Values estimated by a neural network for possibly hypothetical materials (not simulated directly).

[ML-r2SCAN meta-GGA] GaCoY4 (C2/c, No. 15): shear modulus = 21.9 GPa
[ML-r2SCAN meta-GGA] Sr3Ti2Si(GdO3)6 (P-1): electronic permittivity by r2SCAN = 4.11
[ML-r²SCAN+rVV10] Fe(110) on Si3N4(10−10) (α-silicon nitride structure) (remark: this method failed a lab check): work of separation = 2.99 J/m²
[ML-r2SCAN meta-GGA] (101) NbGaNaN3 surface (P21, No. 4): ionization energy = 4.56 eV